crystal	space group	theory	result
Ca2BAsN4	I-4	ML-r²SCAN	effective mass (holes) 1.25 m₀
ordered Na$_{0.5}$Li$_{1.5}$TeO$_{3}$	R-3	ML-HSE06 with spin-orbit coupling where it matters, averaged at 300 K, over all directions	direction-averaged hole mass from HSE06 3.12 m₀
Na2Rh2GeO6	C2/m	ML-r²SCAN	effective mass (holes) 6.4 m₀
K$_{2}$MnSiO$_{4}$	Cmc2$_{1}$	ML-r2SCAN+U	effective mass (holes) 16.9 m₀
RaSrCaUO$_{6}$	P-1	ML-r²SCAN	effective mass (holes) 3.09 m₀
PbGe$_{2}$O$_{6}$	P2$_{1}$2$_{1}$2	ML-r²SCAN	effective mass (holes) 5.4 m₀
CsLi$_{2}$Zr$_{3}$Ag$_{3}$Te$_{9}$	C2/c	ML-r2SCAN+rVV10	effective mass (holes) 0.45 m₀
LiCdAlTe3	C2221	ML-r2SCAN+rVV10	effective mass (holes) 0.80 m₀